Machine-learning estimates, not calculations

orthorhombic ZrSi2 (021) deposited on hexagonal YB2 (10-10) by ML-predicted r2SCAN+rVV10 -> work of interfacial separation 3.85 J/m^2
cubic GaP (110) deposited on hexagonal K3Sb (0001) by ML-predicted r2SCAN+rVV10 -> work of interfacial separation 0.65 J/m^2
hexagonal Mg (10-11) deposited on cubic ZnSe (110) by ML-predicted r2SCAN+rVV10 (remark: this method failed a lab check: work of separation) -> work of interfacial separation 0.92 J/m^2
cubic Si (100) deposited on cubic Na3OCl (100) by ML-predicted r2SCAN+rVV10 -> work of interfacial separation 1.83 J/m^2
Pm-3m TmMg(110) on Pnnm Zr2Se(110) by ML-predicted r2SCAN+rVV10 -> work of interfacial separation 2.3 J/m^2
cubic Cu (100) deposited on tetragonal YB4 (001) by ML-predicted r2SCAN+rVV10 -> work of interfacial separation 3.12 J/m^2
Mn5Si3-type Ti5Si3 (10−10) covered by Ce (001) by ML-predicted r2SCAN+rVV10 (remark: this method has passed no lab check, and failed one on pairs that react) -> work of separation (WoS) 2.7 J/m^2
orthorhombic LaOS (201) deposited on cubic LaP (100) by ML-predicted r2SCAN+rVV10 -> work of interfacial separation 1.2 J/m^2
tetragonal Pa (101) deposited on cubic SrF2 (111) by ML-predicted r2SCAN+rVV10 (remark: this method failed a lab check: work of separation) -> work of interfacial separation 0.85 J/m^2
Pm-3n Mo3Ge(110) on Fd-3m Bi2Ir2O7(100) by ML-predicted r2SCAN+rVV10 -> work of interfacial separation 3.78 J/m^2
Pm-3m LaPd3(100) on Fm-3m Rh(111) by ML-predicted r2SCAN+rVV10 -> work of interfacial separation 3.64 J/m^2
orthorhombic BaMgF4 (010) deposited on rhombohedral InSe (0001) by ML-predicted r2SCAN+rVV10 -> work of interfacial separation 0.22 J/m^2
Pnma Ru2Si(010) on Pn-3m SiC2N4(110) by ML-predicted r2SCAN+rVV10 (remark: this method failed a lab check: work of separation) -> work of interfacial separation 0.85 J/m^2
hexagonal Tm (10-10) deposited on cubic Ta (110) by ML-predicted r2SCAN+rVV10 -> work of interfacial separation 3.2 J/m^2
hexagonal Ti (10-10) deposited on cubic ErAuSn (110) by ML-predicted r2SCAN+rVV10 (remark: this method failed a lab check: work of separation) -> work of interfacial separation 3.15 J/m^2
rhombohedral LiCoO2 (10-14) deposited on cubic HfPdSn (100) by ML-predicted r2SCAN+rVV10 -> work of interfacial separation 1.47 J/m^2
anti-CdI2-type Ta2C (0001) covered by AgMg (110) by ML-predicted r2SCAN+rVV10 (remark: this method has passed no lab check, and failed one on pairs that react) -> work of separation (WoS) 3.26 J/m^2
Ti-ended 312 MAX-type Ti3AlC2 (0001) covered by Fe (110) by ML-predicted r2SCAN+rVV10 (remark: this method has passed no lab check, and failed one on pairs that react) -> work of separation (WoS) 4.66 J/m^2
cubic Al (100) deposited on orthorhombic PbBr2 (001) by ML-predicted r2SCAN+rVV10 (remark: this method failed a lab check: work of separation) -> work of interfacial separation 0.38 J/m^2
tetragonal PbClF (001) deposited on orthorhombic RuAl2 (001) by ML-predicted r2SCAN+rVV10 -> work of interfacial separation 0.52 J/m^2
hexagonal Ru (10-10) deposited on hexagonal Os (10-11) by ML-predicted r2SCAN+rVV10 -> work of interfacial separation 6.23 J/m^2
Pm-3m PdCu3(100) on I4/mcm Mo2B(001) by ML-predicted r2SCAN+rVV10 -> work of interfacial separation 4.47 J/m^2
tetragonal Zr2Ni (101) deposited on orthorhombic AlInN2 (110) [wurtzite (10-10)] by ML-predicted r2SCAN+rVV10 (remark: this method failed a lab check: work of separation) -> work of interfacial separation 2.9 J/m^2
hexagonal Pt2Ge (10-10) deposited on orthorhombic Pd3Te2 (010) by ML-predicted r2SCAN+rVV10 -> work of interfacial separation 2.37 J/m^2
cubic Pb (100) deposited on tetragonal Nb4N5 (100) by ML-predicted r2SCAN+rVV10 -> work of interfacial separation 1.2 J/m^2
orthorhombic La2TiO5 (001) deposited on cubic AlAs (110) by ML-predicted r2SCAN+rVV10 -> work of interfacial separation 1.85 J/m^2
tetragonal Pt2Si (112) deposited on orthorhombic BaPdS2 (110) by ML-predicted r2SCAN+rVV10 (remark: this method failed a lab check: work of separation) -> work of interfacial separation 1.09 J/m^2
trigonal HfTe2 (0001) deposited on rhombohedral Ge4As2Te7 (0001) by ML-predicted r2SCAN+rVV10 (remark: this method failed a lab check: work of separation) -> work of interfacial separation 0.32 J/m^2
orthorhombic FeSe2 (101) deposited on cubic KMnF3 (100) by ML-predicted r2SCAN+rVV10 -> work of interfacial separation 0.63 J/m^2
F-43m GaAs(100) on Pm-3m SrTiO3(110) by ML-predicted r2SCAN+rVV10 -> work of interfacial separation 0.84 J/m^2
orthorhombic Li2PdO2 (001) deposited on tetragonal SrTiN2 (001) by ML-predicted r2SCAN+rVV10 -> work of interfacial separation 1.5 J/m^2
I41/amd HfSiO4(101) on Pm-3m Rb3AuO(110) by ML-predicted r2SCAN+rVV10 -> work of interfacial separation 1.11 J/m^2